{"formula": "La3Y9Cu4Te8", "sg": "R-3", "xc": "ML-r²SCAN+rVV10", "formation energy [eV per atom]": -1.16}
{"formula": "Li4GeN2", "sg": "P-1", "xc": "ML-r2SCAN", "formation energy [eV per atom]": -0.51}